Rb2Al2H2S3 (space group C2/m) by ML-r²SCAN + SOC -> linear-in-k valence-band spin-splitting parameter 0.0000 eV Å
BaTiN2 (space group P63/mmc) by ML-r²SCAN -> c-axis hole mass m_h,c 0.97 mₑ
Sr2Rh4GeV3 (space group P-4m2) by ML-r²SCAN -> Debye temperature θ_D 296 K
BaAu4Se7 (space group Pc) by ML-r²SCAN+rVV10 and r²SCAN -> largest shear piezoelectric modulus d 13.7 pC/N
Pt2MgGa3 (space group Pmc21) by ML-r²SCAN -> imaginary part of the interband dielectric function at 3 eV 15.5
dibarium stannate (space group I4/mmm), absolute temperature 300 K by ML-r²SCAN -> phonon thermal conductivity for a grain size of 100 nm 4.06 W/m-K
CsKRb4Sb2 (space group Pmm2) by ML-r²SCAN+rVV10 shifted to the HSE06 gap -> double refraction for 589 nm light 0.30
CdAl2SeS3 (space group P1), absolute temperature 300 K by ML-r²SCAN -> coherences' conductivity κ_C as a percentage of total lattice thermal conductivity 1.1